ML estimates for known or invented materials (not first-principles results)

compound & symmetry & theory & remark & result \\
\hline
a-Si$_{31.7}$La$_{5.2}$O$_{47.4}$N$_{15.8}$ & - & ML-r2SCAN+rVV10 & a learned potential made the glass & mass density 3.2 g/cm³ \\
MgZnHfO$_{4}$ & #74 & ML-DFT-r2SCAN & - & conduction-band effective mass 0.4 m_0 \\